SiCH2Cl3 (space group P21/c); ML-r²SCAN+rVV10; second-order elastic constant C12 5 GPa